Neural-network predictions for real and hypothetical materials:

InGaAs (In fraction 0.75)/AlGaAs (Al fraction 0.375) heterojunction, pseudomorphic on InP(001) / ML-HSE06 + spin-orbit coupling (remark: this method failed a lab check) / valence-band offset (In0.75Ga0.25As minus Al0.375Ga0.625As) 0.10 eV
indium arsenide/ZnSTe (Te fraction 0.375) heterojunction, pseudomorphic on GaSb(001) / ML-HSE06 + spin-orbit coupling (remark: this method failed a lab check) / valence-band offset (InAs minus ZnS0.625Te0.375) 0.17 eV
In0.25Al0.125Ga0.625As/In0.0625Al0.6875Ga0.25As heterojunction, pseudomorphic on GaAs(001) / ML-HSE06 + spin-orbit coupling (remark: this method failed a lab check) / valence-band offset (In0.25Al0.125Ga0.625As minus In0.0625Al0.6875Ga0.25As) 0.39 eV
MgS/In0.375Ga0.625P on GaAs(110) / ML-HSE06 + spin-orbit coupling (remark: this method failed a lab check) / valence-band offset (MgS minus In0.375Ga0.625P) -2.14 eV
AlAs0.125Sb0.875/AlSb on InP(110) / ML-HSE06 + spin-orbit coupling (remark: this method failed a lab check) / valence-band offset (AlAs0.125Sb0.875 minus AlSb) -0.10 eV
ZnSSe (Se fraction 0.6875)/InAlAs (In fraction 0.4375) heterojunction, pseudomorphic on GaAs(001) / ML-HSE06 + spin-orbit coupling (remark: this method failed a lab check) / valence-band offset (ZnS0.3125Se0.6875 minus In0.4375Al0.5625As) -0.90 eV
InAlSb (In fraction 0.125)/gallium antimonide heterojunction, pseudomorphic on Zn0.9375Cd0.0625Se(110) / ML-HSE06 + spin-orbit coupling (remark: this method failed a lab check) / valence-band offset (In0.125Al0.875Sb minus GaSb) -0.32 eV
InGaAs (In fraction 0.5)/indium arsenide heterojunction, pseudomorphic on ZnTe(001) / ML-HSE06 + spin-orbit coupling (remark: this method failed a lab check) / valence-band offset (In0.5Ga0.5As minus InAs) 0.10 eV
InGaAs (In fraction 0.5)/GaAsP (P fraction 0.125) heterojunction, pseudomorphic on InP(110) / ML-HSE06 + spin-orbit coupling (remark: this method failed a lab check) / valence-band offset (In0.5Ga0.5As minus GaAs0.875P0.125) -0.10 eV
MgSSe (Se fraction 0.8125)/aluminum antimonide heterojunction, pseudomorphic on InP(110) / ML-HSE06 + spin-orbit coupling (remark: this method failed a lab check) / valence-band offset (MgS0.1875Se0.8125 minus AlSb) -2.49 eV
In0.4375Al0.5625As0.4375P0.5625/indium phosphide heterojunction, pseudomorphic on InP(110) / ML-HSE06 + spin-orbit coupling (remark: this method failed a lab check) / valence-band offset (In0.4375Al0.5625As0.4375P0.5625 minus InP) 0.04 eV
indium arsenide/In0.0625Al0.5625Ga0.375As0.4375Sb0.5625 heterojunction, pseudomorphic on InP(001) / ML-HSE06 + spin-orbit coupling (remark: this method failed a lab check) / valence-band offset (InAs minus In0.0625Al0.5625Ga0.375As0.4375Sb0.5625) -0.11 eV
InAlAs (In fraction 0.125)/InAsSb (Sb fraction 0.0625) heterojunction, pseudomorphic on GaAs(001) / ML-HSE06 + spin-orbit coupling (remark: this method failed a lab check) / valence-band offset (In0.125Al0.875As minus InAs0.9375Sb0.0625) -0.85 eV
InGaAs (In fraction 0.5)/Al0.8125Ga0.1875As0.875P0.125 heterojunction, pseudomorphic on GaAs0.9375Sb0.0625(001) / ML-HSE06 + spin-orbit coupling (remark: this method failed a lab check) / valence-band offset (In0.5Ga0.5As minus Al0.8125Ga0.1875As0.875P0.125) 0.64 eV
In0.5625Al0.125Ga0.3125As/Zn0.4375Cd0.5625S0.6875Te0.3125 heterojunction, pseudomorphic on InP(001) / ML-HSE06 + spin-orbit coupling (remark: this method failed a lab check) / valence-band offset (In0.5625Al0.125Ga0.3125As minus Zn0.4375Cd0.5625S0.6875Te0.3125) 0.47 eV
germanium/ZnCdS (Zn fraction 0.5625) heterojunction, pseudomorphic on In0.25Ga0.75As(001) / ML-HSE06 + spin-orbit coupling (remark: this method failed a lab check) / valence-band offset (Ge minus Zn0.5625Cd0.4375S) 1.91 eV